At the ML-r2SCAN+U shifted to the HSE06 gap level, AgAlO2 (space group C2/m) shows a refractive index at 589 nm (along c) of 2.16.